Estimates, from a fitted model

For each compound: ML-estimated melting point [K]; ML-estimated Debye θ [K]; ML-estimated volume per atom [Å³]
C2/m Y5Al6 is 1522 365 23.3
Cs3CeBr6 is 984 118 43.6
Tc0.2Te1.8Br is 665 144 32.3
Rb6GdSeS15 is 824 184 28.8
KSbO2 is 939 243 19.14
R-3 Ba2Zn(CoO2)6 is 1616 369 11.90
BiBe is 889 217 22.0
CrGe2 is 1200 467 14.39